{"formula": "Sr8La6Si3Rh5", "sg": "Amm2", "xc": "ML-r2SCAN+rVV10", "ħω_p [eV]": 1.55}
{"formula": "ZrTaN3", "sg": "R-3", "case": "(01-12) surface", "xc": "ML-r2SCAN", "ionization energy [eV]": 4.84}
{"formula": "CaCuS2", "sg": "P21/c", "case": "cobalt at the copper position (Co_Cu)", "xc": "ML-r2SCAN with HSE06 band edges", "remark": "further charges may be stable", "(0/-) charge transition level above the VBM [eV]": 1.68}
{"formula": "cadmium sulfide (000-1) with a Nb3Pb overlayer", "xc": "ML-r2SCAN with HSE06 band edges", "remark": "this method failed a lab check", "n-type Schottky barrier height [eV]": 0.48}
{"formula": "Fm-3m NbN(100) on P-3m1 Mg3Nb6O11(01-12)", "xc": "ML-r2SCAN+rVV10 with HSE06 band edges", "remark": "this method failed a lab check", "n-type Schottky barrier height [eV]": 0.50}
{"formula": "Pu(BH4)3", "sg": "Fm-3c", "case": "temperature: 300", "xc": "ML-r2SCAN", "isotopically pure average lattice thermal conductivity at 300 K (r2SCAN, BTE) [W m⁻¹ K⁻¹]": 3.3}
{"formula": "Zr4FN", "sg": "I41md", "xc": "ML-PBEsol", "bulk modulus [GPa]": 152}
{"formula": "La0.5Bi0.5ScO3/La0.5Bi0.5Al0.5Ga0.5O3 on BaSn0.5Ge0.5O3(001)", "xc": "an ML model of a dielectric-dependent hybrid+SOC", "remark": "this method failed a lab check", "conduction band lineup (second layer measured from the first layer) [eV]": -0.18}
{"formula": "K0.5Ag0.5NbO3/Ba0.5Sr0.5Hf0.25Ti0.75O3 heterojunction (substrate: BaTiO3(001))", "xc": "an ML model of a dielectric-dependent hybrid+SOC", "remark": "this method failed a lab check", "conduction band lineup (second layer measured from the first layer) [eV]": 0.51}
{"formula": "molybdenum(110)–C49-type titanium disilicide (111) interface", "xc": "ML-r2SCAN+rVV10", "remark": "this method failed a lab check", "reversible work per unit area to separate the interface into two free surfaces [J m-2]": 4.20}
{"formula": "Zn3BeO4", "sg": "I-42m", "case": "C on O's site", "xc": "an ML model of the study of a defect (r2SCAN, against HSE06's band edges)", "remark": "further charges may be stable", "E_form (mid-gap Fermi level, growth conditions favoring the defect) [eV]": 4.62}
{"formula": "AgZr3Sn", "sg": "P21/c", "xc": "ML-r2SCAN", "ħω_p [eV]": 1.98}